# Properties predicted by machine learning (not first-principles results)

According to ML-r2SCAN+rVV10, neutral V(P) in ordered BiAs0.75P0.25 [#215] (P-rich regime) has a formation energy of 1.21 eV. According to ML-r²SCAN, Sr6Mg2Sn10Pd [#229] has a plasma frequency of 2.78 eV. At the ML-RPBE level, the (011) facet of Co8Cu7Ni [#51] shows an adsorption energy of H by RPBE of -0.38 eV. At the ML-r2SCAN+rVV10 with HSE06 band edges level, an orthorhombic KAs(001)/rhombohedral Cs2O(10-14) junction, lattice match 3 shows a valence offset (film less substrate) of 1.02 eV.